Q: What does ML-r²SCAN give for NbRu on a-HfSiO4 (remark: a learned potential made the glass)?
A: The work of separation with slabs frozen at the interface geometry is 1.82 J/m2.

Task: estimate the ML-r²SCAN result for Ti44Co42B14 metallic glass (at.%) (remark: a learned potential made the glass).
Answer: ΔEf -0.21 eV atom⁻¹